Neural-network predictions for real and hypothetical materials (not first-principles results):

ML-r2SCAN predicts that monoclinic La2Yb2Te5 in C2/m has an estimated VBM–CBM gap of 0.00 eV.
ML-r2SCAN with HSE06's shift gives amorphous AlSiScOxNy (Al:Si:Sc = 79:14:7, O:N = 86:14) (remark: a learned potential made the glass; this method failed a lab check) an estimated optical band gap (Tauc) of 5.34 eV.
ML-r2SCAN predicts that orthorhombic BaLaZr6 in Amm2 has a ħω_p of 2.47 eV.
ML-r2SCAN gives the dilute limit of S doping in body-centered cubic Ti a solution enthalpy referenced to the pure solute element of -1.65 eV.
ML-r2SCAN+rVV10 with HSE06 band edges gives palladium substituting for sulfur (Pd_{S}) in monoclinic Li4CeY3Po4S4 in C2/m (remark: further charges may be stable) a charge-state transition level (1+/0) referenced to the VBM of 0.39 eV.
ML-HSE06 gives triclinic CuNbO3(CO2) in P1 an estimated VBM–CBM gap of 2.08 eV.
ML-r2SCAN gives tetragonal Sr14Al14VAs2Ru in I-4m2 an estimated VBM–CBM gap of 0.00 eV.
ML-r2SCAN+rVV10 gives amorphous Si0.74W0.16Ga0.1O2.11 (remark: a learned potential made the glass) a Young's modulus (Y) of 53 GPa.
ML-r2SCAN+rVV10 with HSE06 band edges predicts that an indium antisite on the copper site (In_{Cu}) in tetragonal CuIn3P2Te2 in P-4m2 (remark: further charges may be stable) has a charge-state transition level (1+/0) referenced to the VBM of 0.80 eV.
ML-HSE06 predicts that amorphous SiTaYOxNy (Si:Ta:Y = 43:40:17, O:N = 60:40) (remark: a learned potential made the glass) has an estimated Eg including tail states of 3.49 eV.
ML-r2SCAN+rVV10 predicts that amorphous Al0.62In0.38O1.5 (remark: a learned potential made the glass) has an E_form of -2.65 eV per atom.
ML-r2SCAN with HSE06's shift predicts that amorphous Hf40Sc34Zr26 oxynitride with 57% N (remark: a learned potential made the glass; this method failed a lab check) has an estimated optical band gap (Tauc) of 3.03 eV.
ML-r2SCAN gives the (0001) surface of LiNbO2 in P63/mmc an ionization potential (IP) of 1.58 eV.
ML-r2SCAN+rVV10 gives the (110) surface of NaCsS3 in Cmc21 an ionization potential (IP) of 3.83 eV.
ML-r2SCAN+rVV10 gives amorphous Si77Hf23 oxide (remark: a learned potential made the glass) a density of 3.58 g/cm^3.
ML-PBEsol predicts that the (101) face of tetragonal Se2Al in I4/mmm has an E_vac − EF of 5.52 eV.
ML-r2SCAN predicts that rhombohedral K3Rb16Na3Tl26 in R-3m has a ħω_p of 0.79 eV.
ML-r2SCAN gives ErTm3Ir2Os2 in P4/mmm a shear modulus of 69 GPa.
ML-r2SCAN+rVV10 with HSE06 band edges gives ML HfS2 supported on Zr(0001) (remark: this method failed a lab check) an electron injection barrier of 0.45 eV.
ML-r2SCAN with hybrid band edges gives ML WSe2 with an amorphous GaN overlayer (remark: a learned potential made the glass; this method failed a lab check) an electron injection barrier of -0.06 eV.
ML-r2SCAN predicts that orthorhombic LuCrBr3 in Cmcm has a shear modulus of 9.8 GPa.
ML-r2SCAN+U gives Co2Mn3Te(PO4)6 in R3 a shear modulus of 46.7 GPa.
ML-r2SCAN+rVV10 gives two-layer TaSe2 (remark: this method failed a lab check) an interlayer separation energy of 0.359 J m⁻².
ML-r2SCAN gives orthorhombic YSc2Ga in Cmcm a ΔEf of -0.38 eV per atom.